compound; space group; case; theory; remark; result
Cs2Zn3F8; Pnc2; -; ML-r2SCAN meta-GGA; -; mh 4.8 m_0
lanthanum platinum selenide (LaPt3Se4); Pm-3n, #223; -; ML-r2SCAN meta-GGA; -; electrical resistivity at 300 K 82 μΩ-cm
Ca3BiN; P63/mmc; temperature: 300; ML-r2SCAN+rVV10; -; isotropic average of the lattice thermal conductivity tensor at 300 K without isotopic disorder (phonon Boltzmann equation, r2SCAN meta-GGA) 4.5 W/(m·K)
Cs4B9S9; P-1, #2; N substituting for S; ML-HSE06 hybrid DFT; further charges may be stable; (0/-1) thermodynamic transition level above the valence band edge 1.50 eV